| formula | functional | remark | formation energy per atom [eV atom⁻¹] |
|---|---|---|---|
| non-crystalline silicon scandium titanium oxynitride (Si0.61Sc0.37Ti0.02O0.965N0.567) | ML-r²SCAN | a learned potential made the glass | -2.4 |
| amorphous La56Sr34Ta10 oxide | ML-r²SCAN | a learned potential made the glass | -3.2 |
| amorphous Si67Mg33 oxide | ML-r²SCAN | a learned potential made the glass | -2.9 |
| non-crystalline Te0.62Sb0.38 | ML-r2SCAN+D3 | a learned potential made the glass | 0.0 |